* NbFeGe (space group Amm2), migration of the Ge vacancy, path: the easiest: ML-r²SCAN on a learned potential's paths diffusion barrier 1.0 eV
* SrNiF4 (space group Cmc21), F migration by the interstitial mechanism, charge: -1, path: the easiest: ML-HSE06 on a learned potential's paths diffusion barrier 0.1 eV
* ZnWN2 (space group P63mc), Zn interstitial migration, path: the easiest: ML-r²SCAN on a learned potential's paths diffusion barrier 0.5 eV
* ZrMo2O8 (zirconium molybdate) (space group C2), migration of the Zr vacancy, ion charge: 2, path: the easiest: ML-r²SCAN on a learned potential's paths diffusion barrier 2.4 eV
* Ge2P (space group P-3m1), P interstitial migration, path: the easiest: ML-r²SCAN on a learned potential's paths diffusion barrier 0.4 eV
* Zn2TiSnN4 (space group I-4), Zn migration by the interstitial mechanism, charge: 2, path: the easiest: ML-HSE06 on a learned potential's paths diffusion barrier 0.6 eV
* Be4Se3S (space group C2/c), Be interstitial migration, ion charge: 2, path: the easiest: ML-HSE06 on a learned potential's paths diffusion barrier 0.6 eV
* Li2ZnGeS4 (space group C2/c), migration of the S vacancy, ion charge: -2, path: the easiest: ML-r²SCAN+rVV10 on a learned potential's paths diffusion barrier 0.9 eV
* Sb3O4F (space group Cc), F interstitial migration, ion charge: -1, path: the easiest: ML-r²SCAN on a learned potential's paths diffusion barrier 0.4 eV
* Ca4HfC9 (space group Im-3m), Ca interstitial migration, path: the easiest: ML-r²SCAN on a learned potential's paths diffusion barrier 0.7 eV
* MgGeO3 (magnesium metagermanate) (space group P21/c), migration of the O vacancy, ion charge: -2, path: the easiest: ML-HSE06 on a learned potential's paths diffusion barrier 1.0 eV
* FeNi3Ge4 (space group Pm), Ni interstitial migration, path: the easiest: ML-r²SCAN on a learned potential's paths diffusion barrier 0.8 eV
* Sm4Ni3PtO11 (space group P1), migration of the Sm vacancy, ion charge: 3, path: the easiest: ML-HSE06 on a learned potential's paths diffusion barrier 2.4 eV
* Al7BN8 (space group Cm), migration of the Al vacancy, ion charge: 3, path: the easiest: ML-r²SCAN on a learned potential's paths diffusion barrier 1.9 eV
* CeTeCl (space group Pnma), migration of the Te vacancy, ion charge: 2, path: the easiest: ML-r²SCAN+rVV10 on a learned potential's paths diffusion barrier 0.8 eV
* MgGeN2 (magnesium germanium nitride) (space group Pna21), migration of the Mg vacancy, ion charge: 2, path: the easiest: ML-r²SCAN on a learned potential's paths diffusion barrier 0.8 eV
* Zr5Al3Ag9Ir (space group P-4m2), Zr migration by the vacancy mechanism, path: the easiest: ML-r²SCAN on a learned potential's paths diffusion barrier 1.4 eV
* Sr3MnTiO7 (space group I4mm), migration of the Mn vacancy, ion charge: 2, path: the easiest: ML-r²SCAN+U on a learned potential's paths diffusion barrier 2.8 eV
* Ag3PO4 (silver phosphate) (space group P-43n), migration of the Ag vacancy, ion charge: 1, path: the easiest: ML-r²SCAN on a learned potential's paths diffusion barrier 0.0 eV
* Te5Si3 (space group I4/mcm), migration of the Te vacancy, path: the easiest: ML-r²SCAN on a learned potential's paths diffusion barrier 0.8 eV
* Gd8Lu7YO24 (space group P-1), migration of the Gd vacancy, ion charge: 2, path: the easiest: ML-r²SCAN on a learned potential's paths diffusion barrier 3.3 eV
* WGe7 (space group P-6m2), migration of the Ge vacancy, path: the easiest: ML-r²SCAN on a learned potential's paths diffusion barrier 0.5 eV
* MgSe (magnesium selenide) (space group F-43m), Mg interstitial migration, ion charge: 2, path: the easiest: ML-r²SCAN on a learned potential's paths diffusion barrier 0.9 eV
* Bi5Te2Se (space group P21/c), Bi migration by the vacancy mechanism, path: the easiest: ML-r²SCAN+rVV10 on a learned potential's paths diffusion barrier 0.9 eV